Ca2Ge (100)/BaSiN2 (010) junction by ML-r²SCAN+rVV10 (remark: this method failed a lab check) → ideal work of separation 0.97 J m⁻²
Zr3Te (101)/AlAs (111)A junction by ML-r²SCAN+rVV10 (remark: this method failed a lab check) → ideal work of separation 2.29 J m⁻²
AlGaAs2 (112) [zincblende (110)]/Ca4Sb2O (001) junction by ML-r²SCAN+rVV10 (remark: this method failed a lab check) → ideal work of separation 0.48 J m⁻²
Fm-3m CaS(100) on P63cm YInO3(10-10) by ML-r²SCAN+rVV10 (remark: this method failed a lab check) → ideal work of separation 1.10 J m⁻²
ZnGeN2 (010)/RbErS2 (0001) junction by ML-r²SCAN+rVV10 (remark: this method failed a lab check) → ideal work of separation 0.34 J m⁻²
Mo5Si3 (100)/CdP2 (110) junction, fit 3 by ML-r²SCAN+rVV10 (remark: this method failed a lab check) → ideal work of separation 2.33 J m⁻²
HgI2 (001)/YGe3 (010) junction by ML-r²SCAN+rVV10 (remark: this method failed a lab check) → ideal work of separation 1.63 J m⁻²
tetragonal MoO2 (100)/VFeSb (100) junction by ML-r²SCAN+rVV10 (remark: this method failed a lab check) → ideal work of separation 1.82 J m⁻²
NbB (010)/IrO2 (101) junction by ML-r²SCAN+rVV10 (remark: this method failed a lab check) → ideal work of separation 5.23 J m⁻²
Pmc21 AlInN2(010) [wurtzite (10-10)] on P21 HfZrO4(001) [ferroelectric hafnia (100)] by ML-r²SCAN+rVV10 (remark: this method failed a lab check) → ideal work of separation 1.62 J m⁻²
Fm-3m KF(100) on F-43m ZnSe(110) by ML-r²SCAN+rVV10 (remark: this method failed a lab check) → ideal work of separation 0.25 J m⁻²
Cr2O3 (01-12)/SnS2 (0001) junction by ML-r²SCAN+rVV10 (remark: this method failed a lab check) → ideal work of separation 0.50 J m⁻²
Pm-3m RuAl(100) on Pn-3m Cu2O(110) by ML-r²SCAN+rVV10 (remark: this method failed a lab check) → ideal work of separation 3.69 J m⁻²
Imma Zn2SnO4(001) [spinel (100)] on F-43m GaP(100) by ML-r²SCAN+rVV10 (remark: this method failed a lab check) → ideal work of separation 1.58 J m⁻²
hexagonal GaN (0001)A/Bi2O2Se (112) junction, fit 2 by ML-r²SCAN+rVV10 (remark: this method failed a lab check) → ideal work of separation 1.82 J m⁻²
Ag (110)/ScRh3 (110) junction by ML-r²SCAN+rVV10 (remark: this method failed a lab check) → ideal work of separation 3.11 J m⁻²
LiTaO3 (11-20)/Cu2ZnSnS4 (100) junction by ML-r²SCAN+rVV10 (remark: this method failed a lab check) → ideal work of separation 0.92 J m⁻²
Hf2N2S (0001)/InSb (111)A junction by ML-r²SCAN+rVV10 (remark: this method failed a lab check) → ideal work of separation 0.58 J m⁻²
Nb (111)/IrSi (010) junction by ML-r²SCAN+rVV10 (remark: this method failed a lab check) → ideal work of separation 4.34 J m⁻²
PtCoO2 (0001)/PbS (100) junction by ML-r²SCAN+rVV10 (remark: this method failed a lab check) → ideal work of separation 3.01 J m⁻²
InSe (0001) (P63/mmc)/Ba4As2O (110) junction by ML-r²SCAN+rVV10 (remark: this method failed a lab check) → ideal work of separation 0.36 J m⁻²
GaP (110)/BaMgF4 (010) junction by ML-r²SCAN+rVV10 (remark: this method failed a lab check) → ideal work of separation 0.53 J m⁻²
P6/mmm ThNi2(10-10) on P-3m1 MgBr2(0001) by ML-r²SCAN+rVV10 (remark: this method failed a lab check) → ideal work of separation 0.34 J m⁻²
YPt2 (110)/CaNb2O4 (010) junction by ML-r²SCAN+rVV10 (remark: this method failed a lab check) → ideal work of separation 1.88 J m⁻²